Compound	Theory	Remark	Result
SrZr0.25Sn0.75O3/PbSnO3 on SrTiO3(001)	an ML model of a dielectric-dependent hybrid with spin–orbit coupling	this method failed a lab check	conduction band step from SrZr₀.₂₅Sn₀.₇₅O₃ to PbSnO₃ -1.37 eV
β-In₀.₅Al₁.₅O₃/β-AlGaO₃ grown on β-AlIn₀.₂₅Ga₀.₇₅O₃(010)	an ML model of a dielectric-dependent hybrid with spin–orbit coupling	this method failed a lab check	conduction band step from β-Al₁.₅In₀.₅O₃ to β-AlGaO₃ 0.32 eV
BaZrO₃/BaGe₀.₂₅Ti₀.₇₅O₃ grown on KTaO₃(001)	an ML model of a dielectric-dependent hybrid with spin–orbit coupling	this method failed a lab check	conduction band step from BaZrO₃ to BaTi₀.₇₅Ge₀.₂₅O₃ -1.34 eV
Pb₀.₅Sr₀.₅HfO₃/LaScO₃ grown on KNbO₃(001)	an ML model of a dielectric-dependent hybrid with spin–orbit coupling	this method failed a lab check	conduction band step from Sr₀.₅Pb₀.₅HfO₃ to LaScO₃ 1.64 eV
Pb₀.₅Sr₀.₅HfO₃/NaSbO₃ grown on Na₀.₅Ag₀.₅SbO₃(001)	an ML model of a dielectric-dependent hybrid with spin–orbit coupling	this method failed a lab check	conduction band step from Sr₀.₅Pb₀.₅HfO₃ to NaSbO₃ -2.14 eV
Pb₀.₅Sr₀.₅SnO₃/LaScO₃ grown on KTaO₃(001)	an ML model of a dielectric-dependent hybrid with spin–orbit coupling	this method failed a lab check	conduction band step from Sr₀.₅Pb₀.₅SnO₃ to LaScO₃ 2.35 eV
BaSnO₃/LaYO₃ grown on SrZrO₃(001)	an ML model of a dielectric-dependent hybrid with spin–orbit coupling	this method failed a lab check	conduction band step from BaSnO₃ to LaYO₃ 3.95 eV
β-AlGaO₃/β-AlGa₀.₅In₀.₅O₃ grown on β-Al₀.₅Ga₁.₅O₃(001)	an ML model of a dielectric-dependent hybrid with spin–orbit coupling	this method failed a lab check	conduction band step from β-AlGaO₃ to β-AlIn₀.₅Ga₀.₅O₃ -0.85 eV
SrSnO₃/La₀.₅Bi₀.₅In₀.₅Y₀.₅O₃ grown on Ba₀.₅Pb₀.₅TiO₃(001)	an ML model of a dielectric-dependent hybrid with spin–orbit coupling	this method failed a lab check	conduction band step from SrSnO₃ to La₀.₅Bi₀.₅In₀.₅Y₀.₅O₃ 1.22 eV
LaLu₀.₂₅Al₀.₇₅O₃/SrTi₀.₂₅Sn₀.₇₅O₃ grown on BiAl₀.₇₅Ga₀.₂₅O₃(001)	an ML model of a dielectric-dependent hybrid with spin–orbit coupling	this method failed a lab check	conduction band step from LaAl₀.₇₅Lu₀.₂₅O₃ to SrSn₀.₇₅Ti₀.₂₅O₃ -1.07 eV
LaSc₀.₂₅Al₀.₇₅O₃/KTaO₃ grown on SrTiO₃(001)	an ML model of a dielectric-dependent hybrid with spin–orbit coupling	this method failed a lab check	conduction band step from LaAl₀.₇₅Sc₀.₂₅O₃ to KTaO₃ -2.45 eV
NaTaO₃/LaScO₃ grown on KNbO₃(001)	an ML model of a dielectric-dependent hybrid with spin–orbit coupling	this method failed a lab check	conduction band step from NaTaO₃ to LaScO₃ 2.27 eV
β-AlGaO₃/β-Ga₂O₃ grown on β-Al₀.₂₅In₀.₂₅Ga₁.₅O₃(010)	an ML model of a dielectric-dependent hybrid with spin–orbit coupling	this method failed a lab check	conduction band step from β-AlGaO₃ to β-Ga₂O₃ -1.05 eV
SrZrO3/BaZr0.25Ti0.75O3 on SrZr0.75Ti0.25O3(001)	an ML model of a dielectric-dependent hybrid with spin–orbit coupling	this method failed a lab check	conduction band step from SrZrO₃ to BaZr₀.₂₅Ti₀.₇₅O₃ -1.91 eV
K₀.₅Na₀.₅Ta₀.₂₅Nb₀.₇₅O₃/AgTaO₃ grown on K₀.₅Ag₀.₅TaO₃(001)	an ML model of a dielectric-dependent hybrid with spin–orbit coupling	this method failed a lab check	conduction band step from K₀.₅Na₀.₅Ta₀.₂₅Nb₀.₇₅O₃ to AgTaO₃ 0.63 eV
BaTiO₃/BiSc₀.₇₅Al₀.₂₅O₃ grown on LaAl₀.₅Sc₀.₅O₃(001)	an ML model of a dielectric-dependent hybrid with spin–orbit coupling	this method failed a lab check	conduction band step from BaTiO₃ to BiAl₀.₂₅Sc₀.₇₅O₃ 0.97 eV